ZnTe/Hg0.5Mg0.5Te on CdTe(001) by ML-HSE06 + SOC (remark: this method failed a lab check) => conduction band offset ΔEc (positive if lower in ZnTe) -0.54 eV